IrTaO₄(201) surface (#113) / ML-LDA / surface energy γ 1.81 J/m^2
CaRh₄Ge₂(211) surface (#136) / ML-r2SCAN / surface energy γ 1.54 J/m^2
Li₂Cu₄S₃(100) surface (#12) / ML-r2SCAN / surface energy γ 0.37 J/m^2
YCuSb₂(111) surface (#129) / ML-PBEsol / surface energy γ 0.83 J/m^2
Y3Th2Ge3 (P63/mcm), (10-10) surface / ML-r2SCAN / surface energy γ 1.21 J/m^2
Fr2Sr8Te2P7 (Ama2), (113) surface / ML-r2SCAN / surface energy γ 0.51 J/m^2
Pt₄Pd(001) surface (#69) / ML-r2SCAN / surface energy γ 1.90 J/m^2
YNiAl₂(110) surface (#63) / ML-r2SCAN / surface energy γ 1.59 J/m^2
AlPSe₂S₂(001) surface (#16) / ML-r2SCAN+rVV10 / surface energy γ 0.12 J/m^2
Tl2SnTe2 (R3c), (11-20) surface / ML-r2SCAN+rVV10 / surface energy γ 0.35 J/m^2
Mn₂Ga₂Cu₈Pt(121) surface (#74) / ML-r2SCAN / surface energy γ 1.50 J/m^2
VPtSi (Pnma), (100) surface / ML-r2SCAN / surface energy γ 2.08 J/m^2
Sr₄CdO₅(010) surface (#44) / ML-r2SCAN / surface energy γ 0.64 J/m^2
RbCdInSe₃(110) surface (#15) / ML-r2SCAN / surface energy γ 0.26 J/m^2
Y₄Sc₄Al₁₀In₃(110) surface (#119) / ML-r2SCAN / surface energy γ 1.30 J/m^2
LiInAl₄Te₈(111̄) surface (#5) / ML-r2SCAN / surface energy γ 0.38 J/m^2